Wherever a method is named below, the value is a machine-learned estimate of what it would give, not a calculation or measurement. Some random noise has been added.

What does ML-estimated HSE give for the binding energy for neutral defects (positive = bound) of the (In_{Zr}–Clᵢ) defect complex in monoclinic zirconia (P2₁/c)? 0.8 eV.
The entry for the Sc_Si-Re_Si associate in zinc-blende SiGe (F-43m, ordered mixed crystal) records the ML-estimated HSE binding energy (positive if they attract) (between neutral defects) as about 0.6 eV.
ML-estimated r²SCAN puts the relaxed work of separation for the Rh(001)/spinel-structured ZnGa2O4(001) boundary decorated with Al at a dose of 8.7e14 cm^-2 (remark: not checked against measurements) at about 2.4 J m-2.
Method: ML-estimated HSE; property: binding energy (positive if they attract) (between neutral defects); structure: a substitutional Y impurity adjacent to a substitutional As impurity in diamond cubic Si; value: 2.06 eV.
We report the ML-estimated HSE binding energy (neutral defects, > 0 is attractive) for a nearest-neighbor $\mathrm{Sb_{Al}}$–$\mathrm{N_{i}}$ pair in 2H-AlN as 4.0 eV.
Applied to a layer of Ir(111) on a substrate of K2NiF4-structured Sr2TiO4(001) with 10.0 atoms of Al per square nanometre sandwiched between them (remark: this method failed a lab check: a work of adhesion's change between two substrates), ML-estimated r2SCAN+rVV10 gives the relaxed work of separation as 1.66 J m-2.
If ML-estimated HSE is used for Pd at an interstitial site added to a complex of one vacancy and one In on adjoining lattice sites in diamond cubic Si (Fd-3m), the resulting sequential binding energy (energy with which the preformed neutral cluster holds one further neutral interstitial) is 3.4 eV.
ML-estimated HSE | a vacancy–sulfur defect pair (v_Ge–S_i) in zinc-blende Si0.5Ge0.5 (F-43m, #216, an ordered alloy) | complex binding energy (neutral defects, > 0 is attractive) | 3.35 eV
This section concerns a substitutional Sb atom at the plane of contact between Yb and Si(111) (remark: an idealized interface), whose best-site segregation energy in ML-estimated r²SCAN is -0.7 eV.
The E_bind (neutral pair from neutral constituents, positive if bound) for a B–Sc defect pair (B(Si)–Sc(Ge)) in zincblende Si₀.₅Ge₀.₅ (an ordered alloy), according to ML-estimated HSE, is 1.4 eV.
Note that the ML-estimated HSE binding energy (positive if they attract) (between neutral defects) for Cd on Sn's site next to Cr on Sn's site in rutile SnO2 (P42/mnm) is about 1.9 eV.
Turning to Tl(0001) deposited over H at an areal density of 13.4 nm^-2 on ζ-Fe2N-structured Mo2C(110) (remark: not checked against measurements), the ML-estimated r²SCAN relaxed separation work amounts to 0.6 J m-2.
Question: For a vacancy of Se next to Hf on W's site in 2H-WSe2 (P63/mmc), what is the binding energy (neutral pair from neutral constituents, > 0 is attractive) in ML-estimated HSE? Answer: 0.4 eV.
Density functional theory with ML-estimated r²SCAN puts the separation energy per unit area (after relaxation, impurity kept on the side that minimizes the energy) for TaN(10-10) (tungsten carbide type) coated with Pb(111), with Cr at a coverage of 1.44 ML at the boundary (remark: not checked against measurements) at 2.4 J m-2.
For the interfacial segregation energy (energy at the preferred interface site, taking the semiconductor interior as zero) for the Y2Au (relaxed from COD 2018284)/Si(110) interface with an extra Li atom between lattice sites (remark: an idealized interface), the ML-estimated r²SCAN value is about -0.05 eV.
Applied to lithiophosphate-structured Li3PO4(110) covered first with 0.83 ML of S and then with CuAu(101) (remark: this method failed a lab check: a work of adhesion's change between two substrates), ML-estimated r2SCAN+rVV10 gives the relaxed film-substrate work of separation as 0.3 J m-2.
